C$_{16}$H$_{12}$AgNOBi (space group P$\bar{1}$, no. 2) by ML-r²SCAN+rVV10 -> volume per atom 10.8 Å³/atom
CuScO$_2$ (11$\bar{2}$2)/CrSi$_2$ (10$\bar{1}$0) by ML-r²SCAN+rVV10 -> shortest distance across the interface 1.74 Å
La2SiO5 (space group Cmcm), at 300 K by ML-r2SCAN -> off-diagonal contribution to lattice thermal conductivity in percent 14.7
C$_3$H$_{10}$Cl$_2$B$_2$Re (space group P$\bar{4}$2$_1$m, no. 113) by ML-r²SCAN + SOC -> conduction band spin splitting parameter α$_c$ 0.0604 eV Å
Ti$_2$Ta$_3$Ge$_3$ (space group P6$_3$/mcm, no. 193) by ML-r2SCAN -> atomization energy per atom with SOC 5.92 eV per atom
SrHf$_2$Ti$_2$N$_7$ (space group C2/c, no. 15) by ML-r²SCAN + SOC -> SOC-corrected r2SCAN band gap 0.92 eV
SrSnTe2 (space group P4/mmm) by ML-r²SCAN + SOC -> magnitude of the conduction-band spin splitting 0.0 meV
non-crystalline Ag$_{89}$Co$_{11}$ by ML-r²SCAN+rVV10 (remark: a learned potential made the glass) -> avg. bond length 2.761 Å